Estimated by a model fitted to DFT

estimated HSE06 predicts that Sc on Hf's site next to interstitial N in monoclinic HfO2 (P21/c) has a complex binding energy, Sc_Hf(-1) + N_i(+2) → Sc_Hf–N_i(+1) of 0.93 eV.

estimated HSE06 predicts that Cl substituting for O beside a B atom occupying an Al site in α-Al2O3 has an energy gain upon B_Al(-2) + Cl_O(-1) → B_Al–Cl_O(-3) of 2.48 eV.

ML-estimated HSE06 predicts that a complex of lithium on the indium site and a Na_Zn substitution in InGaZnO4 (P2/m) (an ordered alloy) (remark: shallow levels aren't counted) has a ε(+1/0) above the valence band maximum of 0.36 eV.

estimated HSE06 predicts that a nearest-neighbor pair of sulfur in place of one nitrogen atom and a S_N substitution in β-Si3N4 has a fixed-charge binding energy (q = -2) of 0.5 eV.

ML-estimated r2SCAN predicts that Cd in interstitial configuration carrying total charge +2 in GeO2 (α-quartz) has an activation energy for migration of 0.29 eV.

ML-HSE06 gives the N_C-Co_i complex in C (Fd-3m) an association energy for N_C(0) + Co_i(0) → N_C–Co_i(0) of 2.88 eV.

ML-HSE06 gives one Nb atom in place of a host Si atom next to the Ag-on-Si substitution in alpha-quartz SiO2 (P3221) a binding energy associated with Ag_Si(-2) + Nb_Si(+1) → Ag_Si–Nb_Si(-1) of 2.37 eV.

ML-estimated HSE06 predicts that Fe on Hf's site next to Ta on Hf's site in HfZrO4 (Pc) (an ordered alloy) (remark: shallow levels aren't counted) has a ε(-2/-3) referenced to the valence band edge of 5.23 eV.

ML-HSE06 gives a Co atom at an interstitial site beside a Cl interstitial in orthorhombic Si2N2O a complex binding energy for total charge +3 of -1.08 eV.

estimated HSE06 gives vacancy-mediated P_O (V_O partner) [+1] in ZnO (P63mc) (wurtzite) a migration energy of 1.86 eV.

ML-estimated HSE06 predicts that vacancy-assisted Sb on Ge sites (with V_Ge) [+1] in Ge (Fd-3m) (diamond-cubic) has a migration enthalpy of 0.98 eV.

ML-HSE06 gives a complex of Hf in place of one Ti atom and a N interstitial in tetragonal SrTiO3 (I4/mcm) (remark: shallow levels aren't counted) a ε(+3/+2) above the valence band maximum of 0.75 eV.

ML-predicted r2SCAN gives Zn interstitial with charge 0 in SiC (3C) a migration barrier of 1.53 eV.

ML-predicted HSE06 predicts that C at a Hf site next to K substituting for Hf in HfSiO4 (I41/amd) has a complex binding energy, C_Hf(0) + K_Hf(0) → C_Hf–K_Hf(0) of 2.18 eV.

ML-estimated r2SCAN predicts that the interstitial Ru atom, q = +1 in InGaAs2 (ordered zinc-blende) has a migration energy of 0.61 eV.

ML-HSE06 predicts that the K-on-Si substitution next to the Bi_Si substitutional defect in silicon has an energy gain upon Bi_Si(+1) + K_Si(-1) → Bi_Si–K_Si(0) of 1.18 eV.

ML-estimated HSE06 gives an As_O substitution next to an O_i interstitial in beta-Ga2O3 (C2/m) (remark: shallow levels aren't counted) a transition level above valence band (-1/-3) of 3.8 eV.

surrogate HSE06 predicts that Ti substituting for Al next to the Cl_i defect in rhombohedral LaAlO3 (remark: shallow levels aren't counted) has a ε(+3/+2) above the valence band maximum of 0.15 eV.

estimated HSE06 predicts that the Cu_i-F_i complex in hexagonal GaN has a binding energy (positive if they attract) (Cu_i(+1) + F_i(-1) → Cu_i–F_i(0)) of 0.92 eV.

ML-HSE06 predicts that the nearest-neighbour configuration of a single Br atom replacing N and the Ti_Al substitutional defect in w-AlN has a stabilization energy of the pair in Br_N(0) + Ti_Al(-1) → Br_N–Ti_Al(-1) of 1.03 eV.

ML-estimated HSE06 gives an empty Ge lattice site paired with a single Ag atom replacing Si at nearest-neighbour distance in SiGe, ordered as zinc blende (the real alloy is random) a binding energy (positive if they attract) (between neutral defects) of 2.24 eV.

ML-predicted HSE06 gives interstitial Cl directly beside the O monovacancy in rutile SnO2 a binding energy evaluated at the conduction band's bottom of 1.16 eV.

ML-estimated HSE06 predicts that substitutional F on the O site paired with Te on the O sublattice at nearest-neighbour distance in monoclinic ZrO2 has a binding energy of the pair in charge state +1 of 0.4 eV.

surrogate HSE06 gives Zn on the In sublattice with one C atom in an interstitial position as its nearest neighbour in zinc-blende InP (F-43m) a binding energy (positive if they attract) (Fermi level at the conduction band's bottom) of 0.3 eV.